Learned estimates of DFT results for materials that may not exist (not simulated directly):

At the ML-r²SCAN level, Au1 Hf2 Ti1 (P4/mmm) shows a minimum unscreened plasma frequency of 2.79 eV.

According to ML-r²SCAN, Al11 Au3 Ce1 Co3 Rh1 (P2_1/m) has an elastic stiffness C44 of 70.8 GPa.

At the ML-HSE06 + spin-orbit coupling level, the MgS0.75Se0.0625Te0.1875–In0.875Al0.125P heterointerface, (001) orientation, at the in-plane lattice constant of GaSb shows an estimated band gap E_g of MgS0.75Se0.0625Te0.1875 of 2.75 eV.

According to ML-r²SCAN, Au5 Cu5 V2 (Pmmm) has an imaginary permittivity ε″ at 633 nm of 22.0.